The numbers that follow are not calculations or measurements: all are machine-learned estimates of what the specified method would give. Some random noise has been added.

Next is the Cr_i defect placed at the V3Pd-on-Si(111) interface (remark: an idealized interface), where estimated r2SCAN puts the dopant segregation energy (best interface site relative to the semiconductor interior, negative if the interface is preferred) at -2.96 eV.
For the nearest-neighbour configuration of one Na atom adsorbed on the sheet and one C atom adsorbed on the sheet in monolayer MoSe2 (remark: all defects neutral), the estimated HSE06 defect-pair binding energy is about 2.1 eV.
For the neutral-pair binding energy for a single vanadium atom replacing Si next to one La atom in place of a host Si atom in SiGe, the estimated HSE06 value is 1.99 eV.
The estimated HSE06 prediction for the pair dissociation energy (energy needed to split the neutral pair into isolated neutral defects) of the nearest-neighbour pair of Ti at a site normally held by Ge and La on a host lattice site in germanium is 2.0 eV.
For the dopant segregation energy for a single Al atom replacing Si where HfGe2 meets Si(001) (remark: an idealized interface), the estimated r2SCAN value is about -1.2 eV.
The estimated r2SCAN bulk-to-interface transfer energy (dopant energy at the best interface site minus that in the semiconductor) for Ga on a host lattice site located at the Si(001)/ZrGe2 boundary (remark: an idealized interface) is -0.5 eV.
Estimated HSE06 pair binding energy for the Cl-on-S substitution directly beside an extra O atom on the monolayer in monolayer WS2 (remark: all defects neutral): 1.5 eV.
For substitutional Mn on the Si site directly beside substitutional Sn on the Si site in HfSiO4 (I41/amd), the defect-pair binding energy (all species neutral, positive for attraction) expected from estimated HSE06 is 0.7 eV.
Within estimated r2SCAN+rVV10, the interfacial work of separation (both surfaces relaxed, impurity retained by the one that binds it more strongly) for the Cr(110)-on-rock salt-type TaN(110) interface carrying a sheet density of 7.3e14 B atoms per cm² (remark: this method has passed no lab check, and failed one on pairs that react) comes to 3.8 J/m2.
In this work, the pair stabilization energy (energy saved by combining two neutral defects into a neutral complex) for the 1NN complex of an extra Mn atom between lattice sites with H occupying one O site in La2O3 at the estimated HSE06 level is about 3.24 eV.
If you need the overall cluster binding energy (all species neutral, positive when more stable than the fully separated parts) for a cluster of two N and two Zn substituted next to a vacancy in Si, estimated HSE06 gives about 7.6 eV.
What does estimated HSE06 give for the binding energy (cost of moving the two defects far apart, all species neutral) of the B interstitial immediately neighbouring a substitutional Te atom in diamond? about 2.8 eV.
